Surrogate-model predictions

| Compound | Symmetry | System | Method | Remark | Result |
|---|---|---|---|---|---|
| C | Fd-3m | F–P defect pair (F_{i}–P_{C}) | ML-predicted HSE06 | - | binding energy for Fermi energy at the valence band edge (isolated defects minus complex) 0.97 eV |
| rhombohedral YOF | - | interstitial Ti diffusion, 3+ charge state | estimated r2SCAN | - | migration barrier 2.12 eV |
| wurtzite GaN | - | Sr–Cd defect pair (Sr_{Ga}–Cd_{Ga}) | ML-estimated HSE06 | shallow levels aren't counted | (−/0) charge transition level above the VBM 0.62 eV |
| 3C-SiC | - | Cl–N defect pair (Cl_{i}–N_{C}) | surrogate HSE06 | shallow levels aren't counted | (0/2+) charge transition level above the VBM 1.33 eV |
| w-AlN | - | Hf–Fe defect pair (Hf_{Al}–Fe_{Al}) | estimated HSE06 | shallow levels aren't counted | (−/0) charge transition level above the VBM 5.11 eV |
| diamond cubic Si | Fd-3m | N on Si's site next to interstitial vanadium (V, which isn't a vacancy) | ML-estimated HSE06 | shallow levels aren't counted | (0/+) charge transition level below the CBM 0.6 eV |
| wurtzite ZnO | - | Sb–Ag defect pair (Sb_{Zn}–Ag_{Zn}) | ML-estimated HSE06 | - | binding energy for neutral pair from neutral constituents (isolated defects minus complex) 2.07 eV |
| zinc-blende GaAs | - | F–Cu defect pair (F_{As}–Cu_{Ga}) | estimated HSE06 | shallow levels aren't counted | (2−/0) charge transition level below the CBM 0.03 eV |
| beta-Si3N4 | P63/m | P–Nb defect pair (P_{Si}–Nb_{Si}) | estimated HSE06 | - | binding energy for (Nb_{Si}-P_{Si})^•• formed from Nb_{Si}^• + P_{Si}^• (isolated defects minus complex) -0.38 eV |
| corundum (Al2O3) | - | Cu–Be defect pair (Cu_{i}–Be_{Al}) | estimated HSE06 | - | binding energy for Fermi energy at the conduction band edge (isolated defects minus complex) 0.29 eV |
| alpha-CaF2 | - | Sc–Nb defect pair (Sc_{Ca}–Nb_{Ca}) | ML-HSE06 | - | binding energy for (Nb_{Ca}-Sc_{Ca})′′ formed from Nb_{Ca}′ + Sc_{Ca}′ (isolated defects minus complex) 0.44 eV |
| zinc-blende ZnTe | - | Be–F defect pair (Be_{i}–F_{Te}) | ML-HSE06 | shallow levels aren't counted | (−/+) charge transition level above the VBM 1.74 eV |
| hexagonal La2O3 | - | Ti–Ag defect pair (Ti_{La}–Ag_{La}) | estimated HSE06 | - | binding energy for (Ag_{La}-Ti_{La})′′ formed from Ag_{La}′′ + Ti_{La}^× (isolated defects minus complex) 0.26 eV |
| tetragonal SrTiO3 | I4/mcm | S–Ca defect pair (S_{O}–Ca_{Ti}) | surrogate HSE06 | shallow levels aren't counted | (0/2+) charge transition level above the VBM 1.41 eV |
| ZrSiO4 | I41/amd | Mg on Si's site next to interstitial Fe | ML-HSE06 | - | binding energy for (Mg_{Si}-Fe_{i})^• formed from Mg_{Si}′ + Fe_{i}^•• (isolated defects minus complex) 3.09 eV |
| monoclinic HfO2 | P21/c | Ni–vacancy defect pair (Ni_{i}–V_{O}) | surrogate HSE06 | shallow levels aren't counted | (2−/−) charge transition level above the VBM 5.21 eV |